Surrogate-model predictions

- Cu3Au-type PaIr3(111) on hexagonal YCu5(0001): ML-predicted r2SCAN+rVV10 W_sep 4.13 J m-2
- trigonal Ag2F(01-11) on tetragonal Ti4O5(001): ML-predicted r2SCAN+rVV10 W_sep 2.18 J m-2
- tetragonal Nb3Si(100) on hexagonal Nb5N6(10-10): ML-predicted r2SCAN+rVV10 W_sep 4.5 J m-2
- C15 YPt2(111) on CsCl-type YbPd(111): ML-predicted r2SCAN+rVV10 W_sep 3.06 J m-2
- monoclinic TaAs2(20-1) on trigonal SnS2(0001): ML-predicted r2SCAN+rVV10 (remark: this method failed a lab check: work of separation) W_sep 0.32 J m-2
- orthorhombic ScGe(111) on fcc Pb(110): ML-predicted r2SCAN+rVV10 W_sep 1.12 J m-2
- hexagonal Re(10-11) on cubic LaRh2(111): ML-predicted r2SCAN+rVV10 W_sep 3.58 J m-2
- orthorhombic RuB2(110) on rutile IrO2(100): ML-predicted r2SCAN+rVV10 W_sep 3.51 J m-2
- orthorhombic Sr2PdO3(001) on aragonite-type LaBO3(100): ML-predicted r2SCAN+rVV10 W_sep 0.93 J m-2
- tetragonal CaMoO4(101) on tetragonal AgAlS2(110): ML-predicted r2SCAN+rVV10 W_sep 0.49 J m-2
- D0a TaNi3(100) on cubic ZrC(100): ML-predicted r2SCAN+rVV10 W_sep 3.07 J m-2
- fcc Pb(111) on rhombohedral Sr2NI(0001): ML-predicted r2SCAN+rVV10 (remark: this method failed a lab check: work of separation) W_sep 0.23 J m-2
- Fm-3m LuS(100) on Fd-3m LaRu2(110): ML-predicted r2SCAN+rVV10 W_sep 2.62 J m-2
- P63/mmc Nb4AlC3(0001) on P-3m1 Ta2C(01-11): ML-predicted r2SCAN+rVV10 W_sep 4.85 J m-2
- rock-salt InTe(100) on D0a TaNi3(010): ML-predicted r2SCAN+rVV10 W_sep 2.75 J m-2
- N-terminated Ta2N(11−21)–Rh(001) interface: ML-predicted r2SCAN+rVV10 (remark: this method has passed no lab check, and failed one on pairs that react) W_sep 3.82 J m-2
- hexagonal Cr2AlC(0001) on tetragonal W5Si3(100): ML-predicted r2SCAN+rVV10 W_sep 3.79 J m-2
- Zr(0001) on VB(111) (CrB structure): ML-predicted r2SCAN+rVV10 (remark: this method has passed no lab check, and failed one on pairs that react) W_sep 4.49 J m-2
- hexagonal Ti(0001) on hexagonal Dy(10-10): ML-predicted r2SCAN+rVV10 W_sep 2.82 J m-2
- tetragonal W5Si3(100) on orthorhombic Ca2Sn(100): ML-predicted r2SCAN+rVV10 (remark: this method failed a lab check: work of separation) W_sep 2.06 J m-2
- fcc Ag(111) on orthorhombic Hf3AlN(010): ML-predicted r2SCAN+rVV10 W_sep 3.06 J m-2
- B2 HoRh(110) on fcc Pd(111): ML-predicted r2SCAN+rVV10 W_sep 3.84 J m-2
- rock-salt InTe(100) on cubic PbTiO3(100): ML-predicted r2SCAN+rVV10 (remark: this method failed a lab check: work of separation) W_sep 0.56 J m-2
- C-terminated WC(0001)–Cd(0001) interface: ML-predicted r2SCAN+rVV10 (remark: this method has passed no lab check, and failed one on pairs that react) W_sep 2.03 J m-2